{"compound": "Zn3AuAg4", "space_group": "Pmm2, orthorhombic", "system": "(100)-oriented surface", "method": "ML-DFT (r2SCAN)", "work function [eV]": 4.45}
{"compound": "LiNaB2C2", "space_group": "P-3m1, trigonal", "system": "(01-11)-oriented surface", "method": "ML-DFT (r2SCAN)", "surface energy [J/m2]": 1.20}